Surrogate-model predictions

rhombohedral yttrium oxyfluoride (#166), Zr$_{i}$ migration, neutral / surrogate r²SCAN / migration barrier 1.45 eV
Si2N2O (Cmc21), vanadium migration by the interstitial mechanism, orthorhombic, charge 0 / ML-predicted r²SCAN / migration barrier 0.55 eV